ML-HSE06 predicts that Al substituting for Sn in magnesium indium tin phosphide MgIn2SnP4 (I-42m) (remark: further charges may be stable) has a transition level above valence band (0/-1) of 0.05 eV.
ML-HSE06 predicts that ordered Sr0.5Ba1.5Ge0.5Si0.5 (R-3m) has a predicted band gap of 0.19 eV.
ML-r2SCAN gives LuO7RbSb2 (R-3) a shear modulus of 39.5 GPa.
ML-r2SCAN+rVV10 gives the tetragonal YPO4(100)/hexagonal MoTe2(0001) interface, lattice match 2 (remark: this method failed a lab check) a work of separation of 0.36 J/m².
an ML model of a learned potential gives amorphous germanium-arsenic-selenium-sulfur (23 at.% Ge, 41 at.% As, 8 at.% Se and 28 at.% S) a density of 3.86 g/cm³.
ML-r2SCAN+rVV10 gives the nickel tantalum sulfide NiTaS2 (Fm-3m) a predicted band gap of 0.00 eV.
ML-r2SCAN+rVV10 predicts that a neutral Cu vacancy in CuInZrS3 (P21/m) (Cu-rich) has a formation energy of 0.41 eV.
ML-r2SCAN gives F solute in Ni at 500 K a free energy of segregation to grain boundaries of -1.47 eV.
ML-r2SCAN predicts that Na2Sm2Ge3 (Cmcm) has a resistivity at 300 K of 89 μΩ cm.
ML-r2SCAN with HSE06 band edges gives PdSi on top of GaN(000-1) (remark: this method failed a lab check) an electron barrier of 0.78 eV.
ML-r2SCAN predicts that KLuMg6S4Se4 (P-3m1) (temperature: 300) has a mean lattice thermal conductivity with one isotope of each element at 300 K by the Boltzmann equation in r2SCAN of 8.1 W/(m K).
ML-r2SCAN predicts that O4ScTe (Pc) has a static dielectric constant of 20.8.
ML-r2SCAN+rVV10 with HSE06 band edges predicts that I41md NbAs(103) on R-3c RhF3(0001) (remark: this method failed a lab check) has an electron barrier of 1.11 eV.
ML-r2SCAN gives the (112) surface of FeIrPd2 (P4/mmm) a work function of 4.90 eV.
ML-r2SCAN+D3 predicts that amorphous germanium-silicon-arsenic-sulfur (21 at.% Ge, 23 at.% Si, 20 at.% As and 36 at.% S) (remark: a learned potential made the glass) has a formation energy of -0.21 eV/atom.
ML-r2SCAN+rVV10 with HSE06 band edges predicts that a film of Sb(0001) on K-terminated KMgF3(001) has an electron barrier of 5.74 eV.
ML-r2SCAN+rVV10 gives half-Heusler AgMgSb a shear modulus of 21.6 GPa.
ML-r2SCAN predicts that amorphous iron-zirconium-tungsten (81 at.% Fe, 12 at.% Zr and 7 at.% W) (remark: a learned potential made the glass) has a density of 8.51 g/cm³.
ML-PBE0 predicts that vanadium substituting for Si in zircon-type HfO4Si (remark: further charges may be stable) has a transition level above valence band (0/-1) of 4.13 eV.
ML-r2SCAN predicts that Eu2Al11In6Pd9 (C2/c) has a formation energy of -0.68 eV per atom.
ML-r2SCAN+rVV10 predicts that a neutral I vacancy defect in lithium gold iodide Li3Au3I8 (C2/c) (iodine-rich environment) has a formation energy of 0.98 eV.
ML-r2SCAN with hybrid band edges gives the a-P0.7Nd0.3O2.2/GaN insulator-semiconductor interface (remark: a learned potential made the glass; this method failed a lab check; 4f levels left out) an electron barrier of 4.16 eV.
ML-r2SCAN predicts that HfB2 on top of Si(110) has an interface energy of 1.85 J/m².
ML-r2SCAN predicts that LaZn on amorphous SiO2 (remark: a learned potential made the glass) has a unrelaxed work of separation of 2.31 J/m².